Machine-learning estimates, not calculations

## film of Nb₃Sn (110) on Cr₃Si (100)
ML-estimated r2SCAN+rVV10 results
work of separation: 4.9 J/m²

## film of RuO₂ (110) on TbNiSb (110)
ML-estimated r2SCAN+rVV10 results
remark: this method failed a lab check: work of separation
work of separation: 2.9 J/m²